According to ML-r2SCAN+rVV10, a film of Al3Sc (111) on V2C (110) (remark: this method failed a lab check) has an interfacial work of separation of 3.50 J/m².
According to ML-r2SCAN+rVV10, a film of CoAl (110) on Si-terminated V3Si (111) (remark: this method failed a lab check) has an interfacial work of separation of 3.67 J/m².
At the ML-r2SCAN+rVV10 level, a film of K (110) on ZrSi2 (111) (remark: this method failed a lab check) shows an interfacial work of separation of 0.92 J/m².
At the ML-r2SCAN+rVV10 level, a film of Sb (0001) on ReB2 (11−20) (remark: this method failed a lab check) shows an interfacial work of separation of 1.78 J/m².